## CdBaSe2 (Cm), Se vacancy, in the growth that favours it most
ML-r2SCAN+rVV10 with HSE06 band edges results
remark: further charges may be stable
formation energy with the Fermi level at midgap: 1.16 eV

## amorphous Si95Zr5 oxynitride with 50% N
ML-r2SCAN+rVV10 results
remark: a learned potential made the glass
modulus of elasticity: 161 GPa

## Er3Si5 on InGaAs2(110)
ML-r²SCAN results
γ_int: -0.05 J/m²

## non-crystalline (ZrO2)0.559(HfO2)0.257(Ga2O3)0.117(TiO2)0.067
ML-r²SCAN results
remark: a learned potential made the glass
static relative permittivity ε_r: 20.3

## TiOs on 6H-SiC(0001)
ML-r2SCAN with HSE06 band edges results
remark: this method failed a lab check
Φ_Bn: 0.93 eV

## Cl1 K1 Mn2 O7 V2 (Pma2, no. 28), temp. 300 K
ML-r2SCAN+U results
isotopically pure lattice thermal conductivity: 1.01 W/m·K

## 2L-BiSe2O5(OH)
ML-r2SCAN+rVV10 results
remark: this method failed a lab check
energy per unit area required to separate the layers: 0.300 J/m²

## As3O2S3 (P4/mmm)
ML-r²SCAN results
estimated E_g: 0.00 eV

## monolayer MoTe2 covered by a-La2Sn2O7
ML-r2SCAN with hybrid band edges results
remark: a learned potential made the glass; this method failed a lab check
electron tunneling barrier: 0.90 eV

## Hf2Ga3 on CdZnTe2(110)
ML-r2SCAN with HSE06 band edges results
remark: this method failed a lab check
Φ_Bn: 0.53 eV

## ZnMoN2 (P63/mmc)
ML-HSE06 results
estimated E_g: 0.89 eV

## Au1 Sn2 (P31m, no. 157), (0001) slab
ML-PBEsol results
surface energy γ: 0.50 J/m²

## 2L-MnGa2S4
ML-r2SCAN+rVV10 results
remark: this method failed a lab check
energy per unit area required to separate the layers: 0.298 J/m²

## a-SiO2/(Pm,Gd)O_x/a-HfO2 (Pm:Gd = 75:25 in the interlayer)
ML-r²SCAN results
remark: a learned potential made the glass; this method failed a lab check; the HfO2 is largely crystalline
V_t shift: -0.532 V

## Cu1 Li1 O2 Se2 Sm2 (P-4m2, no. 115)
ML-HSE06 results
remark: 4f levels left out
estimated E_g: 2.98 eV

## Ta2C (01-11) (P-3m1) deposited on Mg3P2 (110) (Ia-3)
ML-r2SCAN+rVV10 with HSE06 band edges results
remark: this method failed a lab check
Φ_Bn: 0.20 eV